Estimates, from a fitted model

ML-estimated highest Raman-active frequency [wavenumbers]:
CuAs2S6: 458
Cs0.7Rb0.3I: 75.6
MnH4NO4: 3592
SrSc2Se4: 273
TlAg3F4: 328
Rb2PtCo2: 337
Yb4Mo3: 225
Cs2Eu4Ti4MoO18: 876
Ca2SrMoSe6: 319
Hf0.26Zr0.74SiS4: 584
Eu2TaS4 (I4/mmm, no. 139): 352
SrCuS2 (Cmcm, no. 63): 346
SrHOF: 2830
Ba2ScFeO5: 724
Na2H4SO6: 2942
Ca2AgIO6: 699
Mg1.49Sn0.51N2: 716
BrFe2N3: 987
SrLaGdTiO6 (Pnma, no. 62): 739
ZnPt3O6 (Cmmm, no. 65): 713
Sr(OF)2·F2O (Pmc21): 1008
KTa(SiO3)3: 1161
In3Ga2Sb4As: 234
YAgO2 (R-3m, no. 166): 596
NdCoS3: 360
Cd2Si2H10S5: 2305
Zn2SnSiAs4: 387
Sc3SbS3 (I4132, no. 214): 334
AgTa(GeO3)3: 995
CaIr0.62Rh0.38O3: 678
F2: 1108
cesium tetrabromopalladate(II): 240